Surrogate-model predictions

Crystal	Method	Work of interfacial separation [J/m²]
tetragonal ZrSiS(001) on top of cubic Pd16S7(110)	ML-estimated r2SCAN+rVV10	1.46